Estimated by a model fitted to DFT

{"compound": "beta-gallium oxide", "system": "calcium–magnesium complex (Ca_Ga–Mg_Ga)", "method": "ML-HSE", "complex binding energy for Ca_Ga[-1] + Mg_Ga[-1] ⇌ (Ca_Ga–Mg_Ga)[-2] (positive if bound) [eV]": -0.47}
{"compound": "monoclinic hafnium oxide", "space_group": "P2_1/c", "system": "beryllium–vacancy complex (Be_Hf–V_Hf)", "method": "ML-estimated HSE", "complex binding energy for EF at the CBM (positive if bound) [eV]": -0.92}
{"compound": "hexagonal La2O3", "space_group": "P-3m1", "system": "Ca on La's site next to Re on La's site", "method": "ML-estimated HSE", "complex binding energy for Ca_La[-1] + Re_La[+1] ⇌ (Ca_La–Re_La)[0] (positive if bound) [eV]": 0.27}
{"compound": "InGaZnO4", "space_group": "P2/m", "system": "Ta on Ga's site next to a vacancy of Ga, an ordered alloy", "method": "estimated HSE", "complex binding energy for Ta_Ga[+2] + V_Ga[0] ⇌ (Ta_Ga–V_Ga)[+2] (positive if bound) [eV]": 0.79}
{"compound": "baddeleyite (zirconia)", "system": "carbon–tungsten complex (C_O–W_Zr)", "method": "surrogate HSE", "complex binding energy for Fermi level at the host's own trapped hole's level (positive if bound) [eV]": -1.92}
{"compound": "2H-tungsten diselenide", "space_group": "P6_3/mmc", "system": "aluminum–phosphorus complex (Al_W–P_W)", "method": "ML-HSE", "complex binding energy for Al_W[-1] + P_W[0] ⇌ (Al_W–P_W)[-1] (positive if bound) [eV]": 0.65}
{"compound": "3C-silicon carbide", "system": "aluminum–nickel complex (Al_Si–Ni_C)", "method": "ML-predicted HSE", "complex binding energy for neutral defects (positive if bound) [eV]": 1.96}
{"compound": "α-Al2O3", "space_group": "R-3c", "system": "Be on Al's site next to In on Al's site", "method": "estimated HSE", "complex binding energy for EF at midgap (positive if bound) [eV]": 0.18}
{"compound": "zinc-blende SiGe", "space_group": "F-43m", "system": "Pt on Ge's site next to Sn on Ge's site, an ordered alloy", "method": "ML-predicted HSE", "complex binding energy for Pt_Ge[+1] + Sn_Ge[0] ⇌ (Pt_Ge–Sn_Ge)[+1] (positive if bound) [eV]": 0.09}
{"compound": "wurtzite AlN", "space_group": "P63mc", "system": "Mn on Al's site next to interstitial N", "method": "ML-estimated HSE", "complex binding energy for Mn_Al[-1] + N_i[-3] ⇌ (Mn_Al–N_i)[-4] (positive if bound) [eV]": -0.81}
{"compound": "tetragonal SrTiO3", "space_group": "I4/mcm", "system": "Ga on Sr's site next to Hf on Sr's site", "method": "estimated HSE", "complex binding energy for Ga_Sr[-1] + Hf_Sr[+2] ⇌ (Ga_Sr–Hf_Sr)[+1] (positive if bound) [eV]": 0.18}
{"compound": "c-silicon", "system": "arsenic–copper complex (As_Si–Cu_i)", "method": "ML-HSE", "complex binding energy for neutral defects (positive if bound) [eV]": 0.43}